compound, space group, system, theory, valence band maximum below the vacuum level [eV]
In3GaS6, R-3, "(0001) surface, from the bulk band edges", ML-r2SCAN meta-GGA, 6.9
CaSc2Se4, I-42d, "(213) surface, from the bulk band edges", ML-HSE06 hybrid DFT, 5.6
Ti2O3S, P4/nmm, "(110) surface, from the bulk band edges", ML-r2SCAN meta-GGA, 6.2
YIn2SbO7, Imma, "(211) surface, from the bulk band edges", ML-r2SCAN meta-GGA, 6.6
LiMgAs, I-4m2, "(110) surface, from the bulk band edges", ML-r2SCAN+rVV10, 4.7
RbCdVBr6, P-1, "(01-2) surface, from the bulk band edges", ML-r2SCAN+rVV10, 6.4
CsTl2IF2, P21/m, "(001) surface, from the bulk band edges", ML-r2SCAN meta-GGA, 5.4
Zn9O2(AsO4)4(OH)2, P-1, "(01-1) surface, from the bulk band edges", ML-r2SCAN meta-GGA, 7.5